{"compound": "tetragonal ZrCoSi3", "space_group": "No. 107", "method": "ML-r2SCAN", "reflectance at a wavelength of 650 nm [%]": 56.6}
{"compound": "cubic MnAg3", "space_group": "No. 221", "method": "ML-r2SCAN", "ε″ (interband, 1.5 eV)": 12.7}
{"compound": "La2Sn2B3N3", "space_group": "I-4m2", "method": "ML-r2SCAN", "400–700 nm absorption cross section per volume of a sphere in water in the small-particle limit [μm²/μm³]": 17.5}
{"compound": "hexagonal SmScGa", "space_group": "No. 194", "method": "ML-r2SCAN", "remark": "probably metallic, and in good metals electrons carry most of the heat", "minimum lattice contribution to the thermal conductivity [W/(m K)]": 0.620}